Approximate values from a learned model for real and hypothetical materials:

We ran ML-r2SCAN meta-GGA on Ti2Fe3Ni3 (Pmmm) and found that its shear-wave speed cs is 3.11 km s⁻¹. When SrPt2MgSn (P21/m) is calculated with ML-r2SCAN meta-GGA, the shear-wave speed cs is 1.51 km s⁻¹. When Sr3Co2Ga4 (P2) is calculated with ML-r2SCAN meta-GGA, the shear-wave speed cs is 2.17 km s⁻¹. When Zr3Al11Pt2Au2 (P-4m2) is calculated with ML-r2SCAN meta-GGA, the shear-wave speed cs is 3.12 km s⁻¹. When Sr2Cr3Co6Sb8Se8 (R3m) is calculated with ML-r2SCAN+rVV10, the shear-wave speed cs is 2.40 km s⁻¹. We ran ML-r2SCAN+rVV10 on Ba8Sb4OCl2 (I4/mmm) and found that its shear-wave speed cs is 1.96 km s⁻¹. We ran ML-r2SCAN+rVV10 on La8YBi3Te4 (R-3m) and found that its shear-wave speed cs is 2.04 km s⁻¹. We ran ML-r2SCAN meta-GGA on Zn2AsSe (R3m) and found that its shear-wave speed cs is 2.07 km s⁻¹. We ran ML-r2SCAN meta-GGA on LiZn5N4 (P-42m) and found that its shear-wave speed cs is 3.31 km s⁻¹. We ran ML-r2SCAN meta-GGA on Hf3TiMo (C2/m) and found that its shear-wave speed cs is 2.13 km s⁻¹. When Y3BiS6 (Cmc21) is calculated with ML-r2SCAN+rVV10, the shear-wave speed cs is 2.44 km s⁻¹. When ScI3 (P-31m) is calculated with ML-r2SCAN+rVV10, the shear-wave speed cs is 1.38 km s⁻¹. When PbMn6Se11 (Cc) is calculated with ML-r2SCAN+U, the shear-wave speed cs is 1.78 km s⁻¹. We ran ML-r2SCAN meta-GGA on Y7HfTi8Ni7Mo (P1) and found that its shear-wave speed cs is 2.39 km s⁻¹. When Ca6CuZn (I4/mmm) is calculated with ML-r2SCAN meta-GGA, the shear-wave speed cs is 2.49 km s⁻¹. When C4H7Br8NaO3 (P-1) is calculated with ML-r2SCAN+rVV10, the shear-wave speed cs is 1.32 km s⁻¹. We ran ML-r2SCAN meta-GGA on La2AgPb6 (Amm2) and found that its shear-wave speed cs is 1.50 km s⁻¹. When PaZnSnGeSb3 (Fmm2) is calculated with ML-r2SCAN meta-GGA, the shear-wave speed cs is 2.09 km s⁻¹. We ran ML-r2SCAN+rVV10 on AsOH (Pna21) and found that its shear-wave speed cs is 1.74 km s⁻¹. We ran ML-r2SCAN meta-GGA on Cu4Al (I4/m) and found that its shear-wave speed cs is 2.45 km s⁻¹. We ran ML-r2SCAN meta-GGA on Mg9Zn4 (Cmcm) and found that its shear-wave speed cs is 2.84 km s⁻¹. When NbZn6Ag2 (C2/m) is calculated with ML-r2SCAN meta-GGA, the shear-wave speed cs is 2.00 km s⁻¹. We ran ML-r2SCAN+rVV10 on KNaMn2Se2 (P21/c) and found that its shear-wave speed cs is 1.92 km s⁻¹. When LiNiAs (P4/nmm) is calculated with ML-r2SCAN meta-GGA, the shear-wave speed cs is 2.34 km s⁻¹. We ran ML-r2SCAN meta-GGA on Au3Se4 (Fd-3m) and found that its shear-wave speed cs is 1.069 km s⁻¹. We ran ML-r2SCAN meta-GGA on LiCa3La2SnAsO10 (C2/c) and found that its shear-wave speed cs is 3.19 km s⁻¹. When CoP2Se2S2F2 (Pmma) is calculated with ML-r2SCAN+rVV10, the shear-wave speed cs is 1.92 km s⁻¹. We ran ML-r2SCAN meta-GGA on Hf2CO (P4/mmm) and found that its shear-wave speed cs is 3.35 km s⁻¹. When LaMgNi4Ge2As4 (R3) is calculated with ML-r2SCAN meta-GGA, the shear-wave speed cs is 2.48 km s⁻¹. When Sr2AgSn6 (Amm2) is calculated with ML-r2SCAN meta-GGA, the shear-wave speed cs is 1.99 km s⁻¹. When YNp2 (Cmmm) is calculated with ML-r2SCAN meta-GGA, the shear-wave speed cs is 1.91 km s⁻¹. When Be3NiHg4Se8 (C2/m) is calculated with ML-r2SCAN meta-GGA, the shear-wave speed cs is 1.69 km s⁻¹.